Estimates for ideal, clean interfaces

| formula | method | remark | work of separation W_sep [J/m2] |
|---|---|---|---|
| SnO2(100) [P42/mnm]/Ar(111) [Fm-3m] interface | ML-r2SCAN+rVV10 | - | 0.2 |
| P4mm PbTiO3(210) on Pa-3 RuSe2(100) | ML-r2SCAN+rVV10 | - | 1 |
| RuO2(110) with a RuAl(110) overlayer | ML-r2SCAN+rVV10 | this method has passed no lab check, and failed one on pairs that react | 3.2 |
| YbIn(110) [Pm-3m]/PrHg(110) [Pm-3m] interface | ML-r2SCAN+rVV10 | - | 2 |
| I4/mcm Ta5Ge3(110) on Pm-3m TiTc(110) | ML-r2SCAN+rVV10 | - | 5 |
| TaSi2(10−11) with a Ca(001) overlayer | ML-r2SCAN+rVV10 | this method has passed no lab check, and failed one on pairs that react | 2.1 |
| Ir3Ge7(100) [Im-3m]/Ge(100) [Fd-3m] interface | ML-r2SCAN+rVV10 | this method failed a lab check: work of separation | 2 |
| Ru(10-11) [P63/mmc]/VIr3(110) [Pm-3m] interface | ML-r2SCAN+rVV10 | - | 5.6 |
| Nb2O5(111) with a NiAl(110) overlayer | ML-r2SCAN+rVV10 | this method failed a lab check: a work of adhesion's change between two substrates | 1.1 |
| NaTaO3(120) with a Fe(110) overlayer | ML-r2SCAN+rVV10 | this method failed a lab check: a work of adhesion's change between two substrates | 1.1 |
| ZrH2(101) [I4/mmm]/Ta2AlC(0001) [P63/mmc] interface | ML-r2SCAN+rVV10 | - | 3.4 |
| LaRhO3(100) [Pnma]/BaAu2P4(001) [Fddd] interface | ML-r2SCAN+rVV10 | - | 1.7 |
| V3Si(100) [Pm-3n]/C(0001) [P63/mmc] interface | ML-r2SCAN+rVV10 | - | 1 |
| ScB2(0001) [P6/mmm]/Hf(0001) [P63/mmc] interface | ML-r2SCAN+rVV10 | - | 8.5 |
| P63/mmc Pt2Si3(10-10) on R-3m NaYS2(10-14) | ML-r2SCAN+rVV10 | this method failed a lab check: work of separation | 0.8 |
| P42/nmc Nb4O5(100) on P41212 SiO2(001) | ML-r2SCAN+rVV10 | this method failed a lab check: work of separation | 2.9 |
| AuBr(001) [P42/ncm]/GaSb(100) [F-43m] interface | ML-r2SCAN+rVV10 | - | 0.4 |
| Ag2F(01-11) [P-3m1]/Re(0001) [P63/mmc] interface | ML-r2SCAN+rVV10 | - | 2.4 |
| Yb(111) [Fm-3m]/PmPo(100) [Fm-3m] interface | ML-r2SCAN+rVV10 | - | 1.3 |
| CoSn2(101) [I4/mcm]/TiC(100) [Fm-3m] interface | ML-r2SCAN+rVV10 | - | 1.6 |
| MoB2(10−14) with a Sr(001) overlayer | ML-r2SCAN+rVV10 | this method has passed no lab check, and failed one on pairs that react | 2.2 |
| I41/amd TiO2(112) on I4mm BaSrTi2O6(110) [perovskite (100)] | ML-r2SCAN+rVV10 | - | 1.6 |
| ScRh3(110) [Pm-3m]/Mo(110) [Im-3m] interface | ML-r2SCAN+rVV10 | - | 5 |
| Mg(0001) [P63/mmc]/KLaTe2(10-11) [R-3m] interface | ML-r2SCAN+rVV10 | this method failed a lab check: work of separation | 0.3 |